Neural-network predictions for known or invented materials (not calculations)

According to ML-HSE06, substitutional aluminum on the germanium site in GeS<sub>2</sub> (germanium disulphide) [#43] (remark: further charges may be stable) has an ε(1−/0) − E<sub>v</sub> of 0.78 eV.
According to ML-DD-RSH-CAM, a tellurium vacancy defect in LiGaTe<sub>2</sub> (lithium gallium ditelluride) [#122] (remark: further charges may be stable) has an ε(1−/0) − E<sub>v</sub> of 2.10 eV.
According to ML-HSE06, substitutional nitrogen on the oxygen site in Rb<sub>6</sub>Si<sub>2</sub>O<sub>7</sub> [#14] (remark: further charges may be stable) has an ε(1−/0) − E<sub>v</sub> of 2.57 eV.
According to ML-HSE06, interstitial rhodium in Ca<sub>2</sub>Rh<sub>3</sub>O<sub>8</sub> [#12] (remark: further charges may be stable) has an ε(1−/0) − E<sub>v</sub> of 1.53 eV.
At the ML-HSE06 level, N on Te's site in TlLuTe2 [R-3m] (remark: further charges may be stable) shows an ε(1−/0) − E<sub>v</sub> of 0.00 eV.
According to ML-r²SCAN with HSE06 band edges, substitutional chromium on the tin site in kesterite-type copper zinc tin sulphide (remark: further charges may be stable) has an ε(1−/0) − E<sub>v</sub> of 0.93 eV.
At the ML-r²SCAN with HSE06 band edges level, substitutional nitrogen on the selenium site in Cu<sub>2</sub>B<sub>2</sub>SeS<sub>3</sub> [#5] (remark: further charges may be stable) shows an ε(1−/0) − E<sub>v</sub> of 0.10 eV.
At the ML-r²SCAN with HSE06 band edges level, substitutional sulfur on the nitrogen site in Ra(N<sub>3</sub>)<sub>2</sub> (radium azide) [#11] (remark: further charges may be stable) shows an ε(1−/0) − E<sub>v</sub> of 2.90 eV.
At the ML-r²SCAN+rVV10 with HSE06 band edges level, substitutional tin on the sulfur site in LiSiPS [#29] (remark: further charges may be stable) shows an ε(1−/0) − E<sub>v</sub> of 2.09 eV.
According to ML-r²SCAN with HSE06 band edges, interstitial H in SrSCN [R3m] (remark: further charges may be stable) has an ε(1−/0) − E<sub>v</sub> of 2.18 eV.
At the ML-HSE06 level, a vacancy on the O sublattice in BLiO8W3 [P3m1] (remark: further charges may be stable) shows an ε(1−/0) − E<sub>v</sub> of 2.30 eV.
According to ML-HSE06, a tin vacancy defect in SnSi<sub>5</sub> [#44] (remark: further charges may be stable) has an ε(1−/0) − E<sub>v</sub> of 0.51 eV.
According to ML-r²SCAN with HSE06 band edges, Mg on Sc's site in RbScMo2O8 [P-3m1] (remark: further charges may be stable) has an ε(1−/0) − E<sub>v</sub> of 1.35 eV.
According to ML-HSE06, substitutional bismuth on the germanium site in Cu<sub>2</sub>CdGeTe<sub>2</sub>Se<sub>2</sub> [#5] (remark: further charges may be stable) has an ε(1−/0) − E<sub>v</sub> of 0.64 eV.
At the ML-HSE06 level, substitutional potassium on the magnesium site in MgHgSn<sub>2</sub>As<sub>4</sub> [#82] (remark: further charges may be stable) shows an ε(1−/0) − E<sub>v</sub> of 0.17 eV.
According to ML-HSE06, substitutional chlorine on the oxygen site in Sc<sub>2</sub>O<sub>3</sub> (scandium sesquioxide) [#206] (remark: further charges may be stable) has an ε(1−/0) − E<sub>v</sub> of 5.34 eV.